These calculated values have been blurred a little, so none is exact

At the approximate DFT-HSE06 level, the (Sn_Si + Pt_Si) complex in elemental silicon-I shows a binding energy (positive if they attract) (Pt_Si(+1) + Sn_Si(0) → Pt_Si–Sn_Si(+1)) of 0.35 eV.

According to approximate DFT-HSE06, Cd on Ga's site next to P on N's site in wurtzite GaN (P63mc) (remark: Cd_Ga–P_N can rearrange into a lower defect) has a binding energy (positive if they attract) (Cd_Ga(0) + P_N(0) → Cd_Ga–P_N(0)) of 0.58 eV.